crystal	symmetry	case	method	remark	result
In0.125Ga0.875As0.125Sb0.875/InP heterostructure on InP(001)	-	-	ML-HSE06 + SOC	this method failed a lab check	valence band offset (first layer relative to the second layer) 1.23 eV
trigonal Sr5Ta4O15	P-3c1	(0001) surface	ML-r2SCAN meta-GGA	-	VBM depth below vacuum 5.43 eV